Machine-learning estimates, not calculations

Crystal; Space group; Case; Theory; Remark; Result
monoclinic ZrO2; P21/c; C on Zr's site next to Ta on Zr's site; ML-estimated DFT-HSE06; shallow levels aren't counted; E(4+/3+) - E_VBM 0.23 eV
hafnium silicate; #141; complex of a Na-on-Si substitution and a Sn-on-Hf substitution (Na_Si–Sn_Hf); surrogate DFT-HSE06; shallow levels aren't counted; E(0/-) - E_VBM 1.56 eV
4H-SiC; P63mc; Cl on Si's site next to Sb on Si's site; ML-predicted DFT-HSE06; shallow levels aren't counted; E(4+/3+) - E_VBM 0.25 eV
bixbyite scandium oxide; -; complex of a P-on-Sc substitution and a Ta-on-Sc substitution (P_Sc–Ta_Sc); ML-estimated DFT-HSE06; shallow levels aren't counted; E(3-/4-) - E_VBM 5.58 eV